# Approximate values from a learned model for materials that may not exist (not simulated directly)

Q: What does ML-r²SCAN and r²SCAN+rVV10 give for Cs3PaS4 (cesium protactinium sulfide) (Pnma)?
A: The ε_inf is 4.1.

Task: estimate the ML-r²SCAN+rVV10 with HSE06 band edges result for barium stannate (110) on aluminum arsenide (110).
Answer: valence-band edge of the film above that of the substrate -2.8 eV

Task: estimate the ML-r2SCAN result for a (11-20) slab of Tm5Ge3C (P6_3/mcm).
Answer: γ_surf 1.4 J m⁻²

Q: What does ML-r2SCAN give for Pd2Ge on top of silicon(111), with interfacial B?
A: The interfacial energy is 0.6 J m⁻².

Task: estimate the ML-r2SCAN result for TbCo3B2 (terbium cobalt boride) (P6/mmm) (remark: 4f levels left out).
Answer: estimated energy band gap 0.0 eV

Task: estimate the ML-r2SCAN result for the Ba-Ir-Pt-Au compound Ba3Ir2PtAu3 (P-62m).
Answer: G-modulus 27 GPa

Q: What does ML-r²SCAN with hybrid band edges give for amorphous Al0.5Hf0.5O1.27N0.32 on InGaAs2 (remark: a learned potential made the glass; this method failed a lab check)?
A: The conduction band offset (CBO, the insulator minus the semiconductor) is 2.6 eV.

Q: What does ML-r2SCAN give for the (10-14) surface of CoAl2Si (P-3c1)?
A: The vacuum work function is 4.5 eV.

Q: What does ML-r²SCAN+rVV10 with HSE06 band edges give for aluminum antimonide (110) contacted by TiW(111) [bcc (111)] (remark: this method failed a lab check)?
A: The Schottky barrier to the conduction band is 0.9 eV.

Q: What does ML-r2SCAN give for Nb3Os on top of gallium antimonide (100)?
A: The interfacial energy is 0.8 J m⁻².

Q: What does an ML model of the study of adsorption in HSE06 (starting from r²SCAN's structures) give for a (11-21) slab of W-Mg compound W2Mg (P-31m)?
A: The HSE06-calculated chlorine adsorption energy ΔE_Cl is -2.3 eV.

Q: What does ML-r²SCAN+rVV10 give for a magnesium fluoride (100)/scandium fluoride (110) stack (remark: this method failed a lab check)?
A: The work of separation W_sep is 1.5 J m⁻².

Q: What does ML-r2SCAN give for a neutral N vacancy in ZrTi9N9 (P2/m) (N-rich)?
A: The energy of formation is 2.9 eV.

Task: estimate the ML model of a dielectric-dependent hybrid with spin–orbit coupling result for the β-Ga2O3–β-Al0.75In0.5Ga0.75O3 heterointerface on a (010) β-Al0.25Ga1.75O3 substrate (remark: this method failed a lab check).
Answer: valence-band edge of the first layer above that of the second layer -0.1 eV

Task: estimate the ML-r²SCAN with HSE06 band edges result for VPd3 on top of gallium phosphide (100) (remark: this method failed a lab check).
Answer: Schottky barrier to the conduction band 1.3 eV

Task: estimate the ML-r²SCAN+rVV10 with HSE06 band edges result for strontium stannate (001) covered by copper(111).
Answer: Schottky barrier to the conduction band 0.4 eV

Task: estimate the ML-r²SCAN with HSE06 band edges result for a S vacancy (VS) in Ga2S3 (gallium sulfide) (Cc) (remark: further charges may be stable).
Answer: E(−/0) - E_VBM 2.4 eV

Task: estimate the ML-r²SCAN+rVV10 result for amorphous (Sc2O3)0.238(Ta2O5)0.161(GeO2)0.308(TiO2)0.294 (remark: a learned potential made the glass).
Answer: Young's modulus E 104 GPa

Q: What does ML-r²SCAN+U and HSE06 give for AgGaO2 (silver gallium oxide) (R-3m)?
A: The ε_inf is 5.0.

Q: What does ML-r2SCAN give for a (10-10) slab of ZrNb2N3 (zirconium niobium nitride) (P6_3/mmc)?
A: The F adsorption energy (r2SCAN) is -2.7 eV.

Task: estimate the ML-r2SCAN result for amorphous (Sc2O3)0.587(TiO2)0.333(SiO2)0.079 (remark: a learned potential made the glass).
Answer: per-atom formation energy -3.3 eV atom⁻¹

Q: What does ML-r2SCAN give for yttrium monoselenide on top of N-terminated diamond(111)?
A: The interfacial energy is 3.5 J m⁻².

Task: estimate the ML-r²SCAN+rVV10 result for a vanadium pentoxide (001)/tin selenide (100) (Pnma) stack (remark: this method failed a lab check).
Answer: work of separation W_sep 0.5 J m⁻²

Q: What does ML-r2SCAN give for an amorphous SiO2/HfO2 stack with an oxide layer whose cations are 75% bismuth and 25% polonium (remark: a learned potential made the glass; this method failed a lab check; the HfO2 is largely crystalline)?
A: The gate threshold voltage shift is -0.80 V.